Machine-learning estimates, not calculations

A complex of Te replacing a Si atom and a K interstitial in silicon was studied in ML-estimated HSE06, where its complex binding energy for total charge +2 equals -0.21 eV.
Substitutional Li on the Ga sublattice paired with a Cu interstitial in β-Ga2O3 was studied in ML-HSE06, where its Fermi-level-dependent binding energy at the conduction band's bottom equals 1.72 eV.
Within estimated HSE06, P in place of one Si atom next to substitutional Sn on the Si sublattice in Si2N2O in Cmc21 is found to have a binding energy (positive if they attract) (P_Si(-1) + Sn_Si(-2) → P_Si–Sn_Si(-3)) of -0.23 eV.
A single H interstitial with Ga at a site normally held by N as its nearest neighbour in wurtzite AlN was studied in ML-estimated HSE06, where its binding energy (positive if they attract) (Ga_N(-1) + H_i(-1) → Ga_N–H_i(-2)) equals 0.1 eV.
Within ML-estimated HSE06, interstitial N next to interstitial vanadium (V, which isn't a vacancy) in beta-Si3N4 in P63/m is found to have a pair binding energy for Nᵢ⁰ + vanadiumᵢ⁺¹ ⇌ (Nᵢ–vanadiumᵢ)⁺¹ (energy released on pairing) of 2.93 eV.
The nearest-neighbour pair of the Se_As substitutional defect and Sn on the Ga sublattice in zinc-blende GaAs was studied in ML-HSE06, where its binding energy, neutral complex from neutral partners equals 0.16 eV.
Within ML-predicted HSE06, Sn on C's site next to interstitial H in 4H-SiC is found to have a binding energy for Sn_C(0) + H_i(+1) → Sn_C–H_i(+1) of 0.76 eV.
A nearest-neighbor pair of Y at a Zn site and a S atom occupying an O site in wurtzite ZnO was studied in ML-predicted HSE06, where its binding energy (positive if they attract) (S_O(0) + Y_Zn(+1) → S_O–Y_Zn(+1)) equals -0.18 eV.
Re in place of one La atom beside Mg replacing an Al atom in rhombohedral LaAlO3 in R-3c was studied in ML-estimated HSE06, where its charge-neutral pair binding energy equals 3.86 eV.
Hf substituting for La as a nearest neighbour of the C_O substitutional defect in hexagonal La2O3 was studied in ML-predicted HSE06, where its binding energy for E_F pinned at the conduction band's bottom equals 0.38 eV.
Within estimated HSE06, Al on O's site next to Ca on Al's site in α-Al2O3 is found to have a binding energy of the complex formed via Al_O(-1) + Ca_Al(-1) → Al_O–Ca_Al(-2) of -0.24 eV.
Re on Mg's site next to interstitial Cu in rock-salt MgO was studied in surrogate HSE06, where its fixed-charge binding energy (q = -1) equals 1.4 eV.
Within estimated HSE06, Al replacing a Zn atom next to a Be atom at an interstitial site in InGaZnO4 in P2/m (an ordered alloy) is found to have a binding energy evaluated at mid-gap of -0.86 eV.
Within surrogate HSE06, Te on O's site next to a vacancy of Be in wurtzite BeO in P63mc is found to have a binding energy of the +4 complex of 5.91 eV.
B substituting for Sn paired with an interstitial Be atom at nearest-neighbour distance in α-SnO in P4/nmm was studied in ML-estimated HSE06, where its binding energy for E_F pinned at mid-gap equals 1.43 eV.
Within ML-HSE06, Re on the W sublattice immediately neighbouring the Re-on-W substitution in 2H-WSe2 in P63/mmc is found to have a binding energy of the complex formed via Re_W(0) + Re_W(0) → Re_W–Re_W(0) of 0.47 eV.
Within ML-estimated HSE06, Re occupying one Hf site and a vacant Hf site on neighbouring sites in baddeleyite-type HfO2 is found to have a binding energy when E_F lies at the conduction band's bottom of -1.2 eV.
A Se_C substitution paired with an extra, interstitial K atom in C in Fd-3m was studied in ML-HSE06, where its fixed-charge binding energy for Se_C(0) + K_i(+1) → Se_C–K_i(+1) equals 0.49 eV.
C occupying one O site and Cd on the Zr sublattice side by side in HfZrO4 in Pc (an ordered alloy) was studied in ML-estimated HSE06, where its complex binding energy, C_O(-2) + Cd_Zr(-2) → C_O–Cd_Zr(-4) equals -0.54 eV.
La on Y's site next to Zr on Y's site in bixbyite Y2O3 was studied in ML-predicted HSE06, where its fixed-charge binding energy (q = +2) equals -0.04 eV.
La occupying one B site in the first coordination shell of the Mg-on-B substitution in h-BN in P63/mmc was studied in ML-estimated HSE06, where its binding energy for La_B(+1) + Mg_B(+1) → La_B–Mg_B(+2) equals 1.62 eV.
One Ti atom in place of a host Hf atom adjacent to Ga at a site normally held by Si in zircon-type HfSiO4 was studied in ML-predicted HSE06, where its binding energy (positive if they attract) (Ga_Si(-1) + Ti_Hf(-2) → Ga_Si–Ti_Hf(-3)) equals -0.62 eV.
Within ML-predicted HSE06, Mg substituting for In paired with the F interstitial at nearest-neighbour distance in zinc-blende InP in F-43m is found to have a binding energy of the neutral pair of 1.22 eV.
A nearest-neighbor pair of a Li interstitial and Mg replacing a Ge atom in diamond-cubic Ge in Fd-3m was studied in ML-predicted HSE06, where its neutral-state association energy equals 1.46 eV.